Bear in mind that Gd0.97Eu0.03H3O3 has an ML-estimated band gap energy of 5.70 eV.

Reminder to self: ML-estimated band gap of Ca2GdGaSe5 = 2.27 electron volts.